Estimates, from a fitted model

compound | ML-estimated thermal conductivity k [W/(m K)]
Cu3NbS2.81Se1.19 2.9
Ag12Sb4S13 0.32
La3GaW2S10 1.2
Mo0.9Pt1.1 24
Li3Tb3MnS8 1.5